Compound & Symmetry & Case & Method & Remark & Result \\
\hline
Fe (110)/PbI$_2$ monolayer junction & - & - & ML-r2SCAN+rVV10 with HSE06 band edges & this method failed a lab check & electron barrier 0.66 eV \\
junction between LaLu$_{0.5}$Al$_{0.5}$O$_3$ and AgNbO$_3$ on a (001) PrScO$_3$ substrate & - & - & an ML model of a dielectric-dependent hybrid + SOC & this method failed a lab check & electron barrier from the first layer into the second -3.66 eV \\
junction between SrGeO$_3$ and LaGa$_{0.75}$Al$_{0.25}$O$_3$ on a (001) LaYO$_3$ substrate & - & - & an ML model of a dielectric-dependent hybrid + SOC & this method failed a lab check & electron barrier from the first layer into the second 3.03 eV \\
Au (001) on a V-terminated V$_2$AlC (0001) substrate & - & - & ML-r2SCAN+rVV10 & this method failed a lab check & work of separation 4.33 J/m² \\
rhombohedral Y$_2$C (0001) on a bixbyite Gd$_2$O$_3$ (110) substrate & - & - & ML-r2SCAN+rVV10 & this method failed a lab check & work of separation 1.42 J/m² \\
amorphous B33As15Te27Se25 & - & - & ML-r2SCAN+rVV10 & a learned potential made the glass & density 4.43 g/cm³ \\
Mg2TeSe & P3m1 & Pd on Mg's site, in the growth that favours it most & ML-r2SCAN+rVV10 with HSE06 band edges & further charges may be stable & formation energy with Fermi level in mid gap 1.80 eV \\
junction between Ga$_{0.625}$In$_{0.375}$As and MgSe on a (110) In$_{0.25}$Ga$_{0.75}$As substrate & - & - & ML-HSE06 + SOC & this method failed a lab check & electron barrier from the first layer into the second 0.86 eV \\
TlY$_2$BiO$_7$ & P2$_1$/c, monoclinic & tin substitutional on thallium & ML-DFT-HSE06 & further charges may be stable & transition level above valence band (+1/0) 2.22 eV \\
rhodium & P6$_3$/mmc, hexagonal & isolated Cu impurity & ML-DFT-r2SCAN & - & heat of solution from its element 0.26 eV \\
Zn2Cu6ScP & R-3c & - & ML-DFT-r2SCAN & - & plasma frequency 4.12 eV \\
ReSiAg$_3$W$_4$Au$_3$ (11$\bar{2}$0) & P6$_3$/mmc, hexagonal & - & ML-RPBE & - & adsorption energy of CO by RPBE -1.34 eV \\
Zr2Cu on O-terminated diamond(001) & - & - & ML-r2SCAN with HSE06 band edges & this method failed a lab check & electron barrier 3.23 eV \\
Ra$_4$GeBr$_3$Cl & Pnma, orthorhombic & - & ML-r2SCAN+rVV10 & - & hole mass 1.65 m_e \\
MgAu on InAs(110) & - & - & ML-DFT-r2SCAN & - & interface energy 0.57 J/m² \\
Hf$_2$Cu$_4$GaAl & P$\bar{3}$m1, trigonal & - & ML-DFT-r2SCAN & - & bulk modulus 148 GPa \\